Estimated by a model fitted to DFT

{"compound": "film of hexagonal BaNiO₃(112̄0) on tetragonal AuI(001)", "method": "ML-r²SCAN+rVV10", "work of separation [J/m²]": 0.37}
{"compound": "Fm-3m Co(110) on P-31m Ta2N(11-2-1)", "method": "ML-r²SCAN+rVV10", "work of separation [J/m²]": 4.02}
{"compound": "film of FeB-type ZrGe(010) on hexagonal HfB₂(101̄1)", "method": "ML-r²SCAN+rVV10", "work of separation [J/m²]": 3.08}
{"compound": "film of cubic TbHg(100) on α-Al(100)", "method": "ML-r²SCAN+rVV10", "work of separation [J/m²]": 2.29}
{"compound": "film of trigonal HfTe₂(0001) on hexagonal AuSn(101̄1)", "method": "ML-r²SCAN+rVV10", "work of separation [J/m²]": 0.58}
{"compound": "film of trigonal SiTe₂(011̄1) on tetragonal Ni₂B(110)", "method": "ML-r²SCAN+rVV10", "work of separation [J/m²]": 2.9}
{"compound": "film of B2 LiTl(110) on hexagonal Hf(101̄0)", "method": "ML-r²SCAN+rVV10", "work of separation [J/m²]": 2.14}
{"compound": "Pm-3m Cu3Au(110) on P42/mnm TiO2(110)", "method": "ML-r²SCAN+rVV10", "remark": "this method failed a lab check: work of separation", "work of separation [J/m²]": 1.06}
{"compound": "film of hexagonal Ta₂AlC(0001) on orthorhombic FeAl₆(001)", "method": "ML-r²SCAN+rVV10", "work of separation [J/m²]": 4.25}
{"compound": "film of rhombohedral RbErO₂(101̄4) on cubic RbBr(110)", "method": "ML-r²SCAN+rVV10", "work of separation [J/m²]": 0.34}
{"compound": "film of α-Th(111) on oP₁₀-CrB₄(001)", "method": "ML-r²SCAN+rVV10", "work of separation [J/m²]": 3.44}
{"compound": "film of α-W(110) on hexagonal NbAu₂(101̄0)", "method": "ML-r²SCAN+rVV10", "work of separation [J/m²]": 5.32}
{"compound": "Im-3m W(111) on P42/mnm RuO2(100)", "method": "ML-r²SCAN+rVV10", "work of separation [J/m²]": 4.4}
{"compound": "Fm-3m RbBr(100) on Fm-3m BaS(100)", "method": "ML-r²SCAN+rVV10", "work of separation [J/m²]": 0.26}
{"compound": "Ta(110)/BaSO₄(100) (baryte type)", "method": "ML-r²SCAN+rVV10", "remark": "this method failed a lab check: a work of adhesion's change between two substrates", "work of separation [J/m²]": 0.81}
{"compound": "film of bct In(101) on trigonal Mg₄Ta₂O₉(0001)", "method": "ML-r²SCAN+rVV10", "remark": "this method failed a lab check: work of separation", "work of separation [J/m²]": 0.6}
{"compound": "film of cubic CdSe(110) on tetragonal AlInAs₂(100) [zincblende (110)]", "method": "ML-r²SCAN+rVV10", "work of separation [J/m²]": 1.43}
{"compound": "film of B2 PrCd(100) on rhombohedral Ni₃Se₂(101̄1)", "method": "ML-r²SCAN+rVV10", "work of separation [J/m²]": 2.59}
{"compound": "film of orthorhombic CaZrO₃(010) on tetragonal Ba₂HfS₄(001)", "method": "ML-r²SCAN+rVV10", "work of separation [J/m²]": 0.81}
{"compound": "film of rhombohedral RbLaSe₂(101̄4) on tetragonal TeO₂(101)", "method": "ML-r²SCAN+rVV10", "work of separation [J/m²]": 0.7}
{"compound": "film of NaCl-type HoAs(100) on orthorhombic SrH₂(011)", "method": "ML-r²SCAN+rVV10", "remark": "this method failed a lab check: work of separation", "work of separation [J/m²]": 0.86}
{"compound": "film of cubic PbF₂(111) on cubic CdSe(111)A", "method": "ML-r²SCAN+rVV10", "work of separation [J/m²]": 0.66}
{"compound": "film of cubic Ca(111) on trigonal HfTe₂(0001)", "method": "ML-r²SCAN+rVV10", "work of separation [J/m²]": 1.64}
{"compound": "film of tetragonal BaWO₄(001) on rhombohedral CaCN₂(011̄2)", "method": "ML-r²SCAN+rVV10", "work of separation [J/m²]": 0.68}